Surrogate-model predictions

formula, functional, W_sep [J m-2]
NbAs2(20-1) covered by TaGe2(10-10), estimated r²SCAN+rVV10, 2.29
Cs(100) covered by CuAl(001), estimated r²SCAN+rVV10, 1.1